Estimates for ideal, clean interfaces

Compound & Method & Remark & Result \\
\hline
Re (0001)/SnO2-terminated cubic perovskite-type BaSnO$_{3}$ (001) & ML-predicted r²SCAN+rVV10 & this method failed a lab check: a work of adhesion's change between two substrates & work of separation (WoS) 2.29 J/m2 \\
Os(0001) on NbSi2(0001) (C40 structure) & ML-predicted r²SCAN+rVV10 & this method has passed no lab check, and failed one on pairs that react & work of separation (WoS) 4.68 J/m2 \\
Fm-3m ZrB12(110) on Pm-3m LaZn(110) & ML-predicted r²SCAN+rVV10 & - & work of interfacial separation 3.53 J/m2 \\
Nb$_{3}$Te$_{4}$ (10$\bar{1}$0) on top of Pd$_{3}$B (001) & ML-predicted r²SCAN+rVV10 & - & work of interfacial separation 1.72 J/m2 \\
Pn-3m Cu2O(110) on Pm-3m KZnF3(100) & ML-predicted r²SCAN+rVV10 & - & work of interfacial separation 1.11 J/m2 \\
ZrIr$_{3}$ (110) on top of Mo$_{3}$Si (110) & ML-predicted r²SCAN+rVV10 & - & work of interfacial separation 6.3 J/m2 \\
Au (110) on top of SrMoO$_{4}$ (101) & ML-predicted r²SCAN+rVV10 & this method failed a lab check: work of separation & work of interfacial separation 0.55 J/m2 \\
Zr$_{5}$Ge$_{3}$ (10$\bar{1}$0) on top of Mo$_{2}$GaC (0001) & ML-predicted r²SCAN+rVV10 & - & work of interfacial separation 4.64 J/m2 \\
FeNi$_{3}$ (100) on top of YP (100) & ML-predicted r²SCAN+rVV10 & - & work of interfacial separation 2.74 J/m2 \\
GaSb (111)B on top of TlSbTe$_{2}$ (0001) & ML-predicted r²SCAN+rVV10 & - & work of interfacial separation 0.54 J/m2 \\
ferroelectric orthorhombic HfO$_{2}$ (210) on top of ZrS$_{3}$ (001) & ML-predicted r²SCAN+rVV10 & - & work of interfacial separation 0.41 J/m2 \\
TiIr$_{3}$ (111) on top of AlF$_{3}$ (0001) & ML-predicted r²SCAN+rVV10 & this method failed a lab check: work of separation & work of interfacial separation 0.82 J/m2 \\
F-43m VFeSb(110) on R-3m Ba3As2O8(01-12) & ML-predicted r²SCAN+rVV10 & - & work of interfacial separation 1.07 J/m2 \\
Na$_{3}$PaF$_{8}$ (110) on top of CaF$_{2}$ (110) & ML-predicted r²SCAN+rVV10 & - & work of interfacial separation 0.56 J/m2 \\
P21/m ZrS3(001) on P-4m2 InGaSb2(112) [zincblende (110)] & ML-predicted r²SCAN+rVV10 & - & work of interfacial separation 0.21 J/m2 \\
hexagonal Co (10$\bar{1}$0) on top of YCu$_{5}$ (10$\bar{1}$0) & ML-predicted r²SCAN+rVV10 & - & work of interfacial separation 3.63 J/m2 \\